Approximate values: calculated results with some random noise added.

Approximate r2SCAN+rVV10 with HSE06 band edges predicts the Ev(KSmS2) - Ev(BaCu4S3) for orthorhombic BaCu4S3 (011) with a rhombohedral KSmS2 (10-14) overlayer (remark: 4f levels left out) to be -0.94 eV.
Checked the approximate PBE0 donor level (+/0) above Ev for Ca on Al's site next to Mg on Al's site in α-Al2O3 (R-3c) (remark: the host may rearrange around Ca_Al–Mg_Al(+1)) and got about 1.34 eV.
In approximate HSE, the double acceptor level (−/2−) below Ec associated with Sn-site Zn in rutile tin dioxide (P42/mnm) is about 1.1 eV.
The approximate HSE data give the acceptor ionization energy (0/−) for a B-on-N antisite adjacent to N-site C in h-boron nitride as about 3.29 eV.
